Predictions of a model fitted to DFT (not simulated directly)

ML-r²SCAN+rVV10 gives the neutral point defect v_H in H37AuC30SN2 (P-1, triclinic) (H-rich) a defect formation energy of 1.27 eV.

ML-r²SCAN+rVV10 predicts that amorphous Ge71Ni29 oxide (remark: a learned potential made the glass) has a ρ of 4.18 g cm⁻³.

ML-r²SCAN+rVV10 gives KUBr6 (P-31m) an average electron effective mass of 10.8 m0.

ML-r²SCAN+rVV10 predicts that amorphous As oxynitride with 37% N (remark: a learned potential made the glass) has a ΔEf of -0.95 eV/atom.

ML-r2SCAN meta-GGA predicts that ZnCuNi2Sn2 (P4/nmm, tetragonal) has a plasma frequency of 6.22 eV.

ML-HSEsol predicts that B3AlP4 (Pmn21) (remark: without LO-TO splitting) has a highest phonon wavenumber at q = 0 (without LO–TO splitting) of 780 cm-1.

ML-HSE06 hybrid DFT gives a vanadium substitutional on germanium in Hg2Ge2AsP3 (C2, monoclinic) (remark: further charges may be stable) a (0/1−) thermodynamic transition level above the valence band edge of 0.20 eV.

ML-r²SCAN with HSE06's shift predicts that glassy 53.8Al2O3-24.6SiO2-21.5MgO (mol%) (remark: a learned potential made the glass; this method failed a lab check) has a predicted Tauc gap energy ET of 5.57 eV.

ML-r²SCAN with HSE06 band edges predicts that Nb vacancy in SrBi2Nb2O9 (Cmc21) (remark: further charges may be stable) has a (0/1−) thermodynamic transition level above the valence band edge of 1.37 eV.

ML-r2SCAN meta-GGA predicts that the (0001) Zr6Ru6OsAl surface (R-3, rhombohedral) has a work function φ of 4.07 eV.

ML-r²SCAN+rVV10 gives P213 PtAl(100) on Pm-3m SrTiO3(100), fit 3 (remark: this method failed a lab check) an ideal work of separation (W_sep) of 1.60 J/m2.

ML-r²SCAN+rVV10 predicts that glassy W91H9 (2.372 g/cm3) (remark: a learned potential made the glass) has an E of 270 GPa.

ML-r2SCAN meta-GGA gives Sr5Al3Ga2Bi5O20 (P21/m, monoclinic) (at 300 K) a κ_lat without phonon-isotope scattering of 1.83 W/mK.

ML-r²SCAN+rVV10 predicts that glassy 91GeO2-9ZrO2 (mol%) (remark: a learned potential made the glass) has a ΔEf of -1.86 eV/atom.

ML-HSE06 hybrid DFT gives Mg2PdAu4 (I4/mmm, tetragonal) a predicted energy gap of 0.00 eV.

ML-r2SCAN meta-GGA predicts that TiW4Co5 (Cmmm) has a formation energy from the elements of 0.01 eV/atom.

ML-r²SCANh predicts that AgZn2InSe4 (Pmn21, orthorhombic) has a static relative permittivity of 9.6.

ML-r2SCAN meta-GGA predicts that Co7OsPt24 (Pm-3m, cubic) has a plasma frequency of 4.38 eV.

ML-r²SCAN+rVV10 gives a film of Cu(001) on C-terminated Ti3AlC(111) (remark: this method failed a lab check) a separation work of 3.69 J/m2.

ML-r2SCAN meta-GGA gives the YGe/Ga2AsP(001) metal-semiconductor junction an areal energy density of the interface of -0.49 J/m2.

ML-r²SCAN+rVV10 predicts that AcHfTe3 (C2/m, monoclinic) has a formation energy from the elements of -1.35 eV/atom.

ML-r²SCAN+rVV10 predicts that GdPSeS3 (P21/m, monoclinic) (temperature: 300) has a mean κ_lat at room temperature with no phonon–isotope scattering (r2SCAN phonon BTE) of 1.79 W/mK.

ML-r²SCAN+rVV10 predicts that BaCaMnS3 (Pnma, orthorhombic) has a bulk modulus of 52 GPa.

ML-r²SCAN0 predicts that NaLiNb2O6 (R3c, rhombohedral) has a static relative permittivity of 38.3.

ML-r²SCAN and r²SCAN+rVV10 gives Ba2AsI (R-3m, rhombohedral) a static relative permittivity of 13.0.

ML-HSE06 with spin–orbit coupling predicts that the junction between Hg0.625Cd0.375S and MgSe, pseudomorphic on MgS0.125Se0.875(001) (remark: this method failed a lab check) has a valence band offset of the first layer with respect to the second layer of 0.72 eV.

ML-r2SCAN meta-GGA predicts that the Pd–Zn antisite pair in ZnPdO3 (R3c, rhombohedral) (charge: 0) has an antisite pair formation energy (nearby sites) of 0.82 eV.

ML-r2SCAN meta-GGA predicts that the (010) surface of Mg6InBi2Au4 (P21/c) has a γ_surf of 0.62 J/m2.

ML-r²SCAN with HSE06's shift predicts that glassy 45HfO2-45GeO2-10SiO2 (mol%) (remark: a learned potential made the glass; this method failed a lab check) has a predicted Tauc gap energy ET of 5.21 eV.

ML-r²SCAN+rVV10 predicts that RbKBe2Cl6 (C2/c, monoclinic) has a formation energy from the elements of -1.99 eV/atom.

ML-r²SCAN with HSE06 band edges gives the point defect v_Ba in BaScIrO6 (P312, trigonal) (remark: further charges may be stable) a (1+/0) thermodynamic transition level above the valence band edge of 0.70 eV.

ML-r2SCAN meta-GGA predicts that Mg6Nb8Al7In10 (Pmc21, orthorhombic) has a plasma frequency of 2.19 eV.